According to ML-r2SCAN, Sc2Mn3 [P4132] has a DOS at the Fermi level of 0.685 per eV per atom.
According to ML-r²SCAN+rVV10, Y7C3Br10 [P31] has a DOS at the Fermi level of 0.149 per eV per atom.
At the ML-r2SCAN level, Au5W [Cmmm] shows a DOS at the Fermi level of 0.417 per eV per atom.
At the ML-r2SCAN level, YCu4Al8Si [I4/mmm] shows a DOS at the Fermi level of 0.219 per eV per atom.
According to ML-r2SCAN, ordered Mg0.2Zn0.8Sc [P4/mmm] has a DOS at the Fermi level of 0.83 per eV per atom.
At the ML-r2SCAN level, Li9Zn4 [P-3m1] shows a DOS at the Fermi level of 0.325 per eV per atom.
At the ML-r²SCAN+rVV10 level, Y3SiTe2 [I4/mmm] shows a DOS at the Fermi level of 0.342 per eV per atom.
According to ML-r2SCAN, GeCu15 [P-6m2] has a DOS at the Fermi level of 0.292 per eV per atom.
According to ML-r²SCAN+rVV10, VRb6As4 [P63mc] has a DOS at the Fermi level of 0.700 per eV per atom.
At the ML-r2SCAN level, Al2Ir3Re [P4/mmm] shows a DOS at the Fermi level of 0.280 per eV per atom.
At the ML-r2SCAN level, Mg4Ta4Ga2NiPd15 [P-3m1] shows a DOS at the Fermi level of 0.458 per eV per atom.
At the ML-r2SCAN level, InAuRuCa2 [P21/m] shows a DOS at the Fermi level of 0.526 per eV per atom.
According to ML-r2SCAN, Sn3Ti5Zr [P63/mcm] has a DOS at the Fermi level of 0.489 per eV per atom.
According to ML-r2SCAN, Ga4Zn2Y3 [C2/m] has a DOS at the Fermi level of 0.440 per eV per atom.
According to ML-r2SCAN, SnNi6Y2 [C2/m] has a DOS at the Fermi level of 0.74 per eV per atom.
According to ML-r2SCAN, InSnCo2 [Fm-3m] has a DOS at the Fermi level of 0.296 per eV per atom.
According to ML-r2SCAN, ZnPtRuTi [Pmmm] has a DOS at the Fermi level of 0.178 per eV per atom.
At the ML-r²SCAN+U level, Ir2Cu2VTaO12 [P3m1] shows a DOS at the Fermi level of 0.234 per eV per atom.
According to ML-r2SCAN, GaCuZr [P63/mmc] has a DOS at the Fermi level of 0.646 per eV per atom.
According to ML-r2SCAN, Pt6Ni5Ca5 [P4/mmm] has a DOS at the Fermi level of 0.527 per eV per atom.
At the ML-r2SCAN level, ordered Ba2Mg0.75Zn0.25Ga2 [P4/mmm] shows a DOS at the Fermi level of 0.472 per eV per atom.
According to ML-r2SCAN, Si2Pd3Ni3 [Amm2] has a DOS at the Fermi level of 0.353 per eV per atom.
According to ML-r2SCAN, Ga2MgCa6 [Immm] has a DOS at the Fermi level of 0.708 per eV per atom.
According to ML-r2SCAN, LaPd5Au2 [R-3m] has a DOS at the Fermi level of 0.358 per eV per atom.
At the ML-r2SCAN level, SnCoTe3 [R-3] shows a DOS at the Fermi level of 0.349 per eV per atom.
According to ML-r2SCAN, CoRe2Si2 [C2/m] has a DOS at the Fermi level of 0.491 per eV per atom.
According to ML-r2SCAN, Ga3RhCa3Si2 [P-62m] has a DOS at the Fermi level of 0.621 per eV per atom.
At the ML-r2SCAN level, Pt7Pd [Fm-3m] shows a DOS at the Fermi level of 1.49 per eV per atom.
According to ML-r2SCAN, Au5BiSe5 [C2/m] has a DOS at the Fermi level of 0.311 per eV per atom.
At the ML-r2SCAN level, In4CuRhSr2 [Amm2] shows a DOS at the Fermi level of 0.418 per eV per atom.
At the ML-r2SCAN level, Ni16Ti5As9 [P4mm] shows a DOS at the Fermi level of 0.560 per eV per atom.
According to ML-r2SCAN, Ba2Y3Pd5Pt5Au5 [Cm] has a DOS at the Fermi level of 0.322 per eV per atom.